Properties predicted by machine learning for possibly hypothetical materials.

| crystal | theory | remark | ΔVt [V] |
|---|---|---|---|
| a-SiO2/(Ni,Ti)Ox/a-HfO2 (Ni:Ti = 50:50 in the interlayer) | ML-r²SCAN | a learned potential made the glass; this method failed a lab check; the HfO2 is largely crystalline | -0.17 |
| amorphous SiO2/HfO2 with an oxide layer of 75% Po and 25% B | ML-r²SCAN | a learned potential made the glass; this method failed a lab check; the HfO2 is largely crystalline | -0.89 |